These calculated values have been blurred a little, so none is exact.

The short answer is that the approximate HSE06 hybrid DFT migration energy (Em) parallel to [0 1 0] for vanadium interstitial migration in θ-alumina (charge state +3, unpaired electrons: 2) is 0.69 eV.
Approximate HSE06 hybrid DFT migration barrier in all three dimensions for N interstitial migration in cuprite cuprous oxide (charge state +1, unpaired electrons: 2): about 0.69 eV.
This section concerns Br migration by the interstitial mechanism in GaSb (F-43m, zinc-blende, charge -1) (remark: In r2SCAN, at the highest saddle, a mostly filled level lies 0.26 eV above the host's conduction edge, so with that method's gap the defect may not hold this charge there), whose migration barrier in all three dimensions in approximate r2SCAN meta-GGA is about 0.87 eV.
The migration barrier in all three dimensions for vanadium interstitial migration in garnet YAG (charge state +4, unpaired electrons: 1) (remark: In r2SCAN a form with the displaced host atom further from the guest, or the host further rearranged, lies up to 0.2 eV below the lowest compact form), according to approximate HSE06 hybrid DFT, is about 0.7 eV.
Question: For He migration by the interstitial mechanism in MgO (Fm-3m, rock-salt, charge 0), what is the migration barrier in all three dimensions in approximate r2SCAN meta-GGA? Answer: 0.84 eV.
The approximate r2SCAN meta-GGA result for the migration barrier in all three dimensions of In interstitial migration in gallium phosphide (GaP) (charge state +1) is 1.40 eV.
Approximate r2SCAN meta-GGA | vacancy-assisted diffusion of substitutional Ti on Ni sites in orthorhombic nickel monosilicide (remark: The lowest form has the vacancy as far from the guest as the definition allows, so they may repel, and be kept together only by the definition) | migration energy (Em) parallel to [0 1 0] | 2.43 eV
Going by approximate r2SCAN meta-GGA, the migration energy (Em) parallel to [0 0 1] for As interstitial migration in zircon-type hafnium silicate (charge state -1) should be 0.60 eV.
